Estimated by a model fitted to DFT

Within ML-r2SCAN+rVV10, the KBr (100) [Fm-3m]/KErTe2 (10-14) [R-3m] interface is found to have a work of separation of 0.48 J/m².
Within ML-r2SCAN+rVV10, Pm-3m Ti3AlC(100) on Cmcm CaPtO3(110) (remark: this method failed a lab check: work of separation) is found to have a work of separation of 5.42 J/m².
the HfZrO4 (001) [P21] [ferroelectric hafnia (100)]/LiOH (001) [P4/nmm] interface was studied in ML-r2SCAN+rVV10, where its work of separation equals 0.91 J/m².
Within ML-r2SCAN+rVV10, the Li (100) [Im-3m]/BaAl2Te4 (100) [P4/nbm] interface (remark: this method failed a lab check: work of separation) is found to have a work of separation of 0.58 J/m².
Within ML-r2SCAN+rVV10, the MoP (10-10) [P-6m2]/VIr3 (110) [Pm-3m] interface is found to have a work of separation of 4.16 J/m².
the Cu (111) [Fm-3m]/NbSb2 (20-1) [C2/m] interface was studied in ML-r2SCAN+rVV10, where its work of separation equals 2.22 J/m².
Within ML-r2SCAN+rVV10, the K2Te (111) [Fm-3m]/CuAlO2 (01-12) [R-3m] interface is found to have a work of separation of 0.32 J/m².
Within ML-r2SCAN+rVV10, the TiN (001)–rock salt-type HfC (110) interface (remark: this method has passed no lab check, and failed one on pairs that react) is found to have a work of separation of 2.88 J/m².
Within ML-r2SCAN+rVV10, the LaPt2 (110) [Fd-3m]/InSb (110) [F-43m] interface (remark: this method failed a lab check: work of separation) is found to have a work of separation of 1.78 J/m².
the Mg2GeO4 (110) [Fd-3m]/MoSe2 (0001) [P63/mmc] interface was studied in ML-r2SCAN+rVV10, where its work of separation equals 0.39 J/m².
Within ML-r2SCAN+rVV10, Pnma HfSi(110) on Fm-3m Ca(100) is found to have a work of separation of 1.65 J/m².
the ScB12 (100) [Fm-3m]/4H SiC (11-20) interface was studied in ML-r2SCAN+rVV10 (remark: this method failed a lab check: work of separation), where its work of separation equals 3.74 J/m².
Within ML-r2SCAN+rVV10, the ScPt3 (111) [Pm-3m]/Sn (100) [I41/amd] interface is found to have a work of separation of 2.54 J/m².
Within ML-r2SCAN+rVV10, the HfSi2 (021) [Cmcm]/Lu (10-10) [P63/mmc] interface is found to have a work of separation of 3.57 J/m².
Within ML-r2SCAN+rVV10, P4/mmm MnIr(110) on Fm-3m YH2(110) is found to have a work of separation of 2.59 J/m².
Within ML-r2SCAN+rVV10, the Nb2Se3 (10-1) [P21/m]/ScGe2 (021) [Cmcm] interface is found to have a work of separation of 0.63 J/m².
P6322 Ni3N(0001) on I4/mmm Na2HgO2(001) was studied in ML-r2SCAN+rVV10 (remark: this method failed a lab check: work of separation), where its work of separation equals 0.74 J/m².
C2/m Nb2Se(001) on C2/c Ta2O5(111) was studied in ML-r2SCAN+rVV10 (remark: this method failed a lab check: work of separation), where its work of separation equals 0.66 J/m².
Within ML-r2SCAN+rVV10, the MgGeN2 (100) [Pna21]/GaF3 (01-12) [R-3c] interface is found to have a work of separation of 1.57 J/m².
P63/mmc Os(0001) on Pm-3m KMgF3(100) was studied in ML-r2SCAN+rVV10 (remark: this method failed a lab check: work of separation), where its work of separation equals 0.64 J/m².
Within ML-r2SCAN+rVV10, P4/nmm HfSiS(001) on Fd-3m LaNi2(100) is found to have a work of separation of 1.89 J/m².
Pm-3m Ca3BiN(110) on F-43m AlP(110) was studied in ML-r2SCAN+rVV10, where its work of separation equals 0.87 J/m².
Within ML-r2SCAN+rVV10, the TiN (001)–N-terminated δ-MoN-type MoN (11−20) interface (remark: this method has passed no lab check, and failed one on pairs that react) is found to have a work of separation of 1.65 J/m².
Within ML-r2SCAN+rVV10, the Ti2AlN (0001) [P63/mmc]/GeO2 (101) [P42/mnm] interface (remark: this method failed a lab check: work of separation) is found to have a work of separation of 5.6 J/m².